Values estimated by a neural network for known or invented materials (not simulated directly):

crystal	theory	remark	energy of formation [eV/atom]
non-crystalline (SiO₂)₀.₇₂₆(Al₂O₃)₀.₂₇₄	ML-DFT-r2SCAN	a learned potential made the glass	-2.97
amorphous Ga17Ge12Se71	ML-r²SCAN+D3	a learned potential made the glass	-0.28
non-crystalline (Sc₂O₃)₀.₅₃(Al₂O₃)₀.₁₇₉(SiO₂)₀.₂₉₁	ML-DFT-r2SCAN	a learned potential made the glass	-3.40
amorphous Si91Sr9 oxynitride with 35% N	ML-DFT-r2SCAN	a learned potential made the glass	-2.21
non-crystalline Ge₁₁Se₅₀S₃₉	ML-r²SCAN+D3	a learned potential made the glass	-0.01
non-crystalline Ge₃₇Sb₈Te₂₀Se₃₅	ML-r²SCAN+D3	a learned potential made the glass	-0.07
amorphous Si50Al48Rh2 oxynitride with 40% N	ML-DFT-r2SCAN	a learned potential made the glass	-2.18
non-crystalline Si₁₁As₂₅Te₂₈Se₃₆	ML-r²SCAN+D3	a learned potential made the glass	-0.06
non-crystalline Ga₀.₆₂La₀.₃₈O₁.₃₆₉N₀.₀₈₇	ML-DFT-r2SCAN	a learned potential made the glass	-2.67
non-crystalline (Ta₂O₅)₀.₃₂₂(SiO₂)₀.₆₀₁(Sc₂O₃)₀.₀₇₇	ML-DFT-r2SCAN	a learned potential made the glass	-3.00
amorphous Si26As2Te49Se23	ML-r²SCAN+D3	a learned potential made the glass	-0.09
non-crystalline (GeO₂)₀.₇₅₈(Al₂O₃)₀.₁₇₄(La₂O₃)₀.₀₆₈	ML-DFT-r2SCAN	a learned potential made the glass	-2.55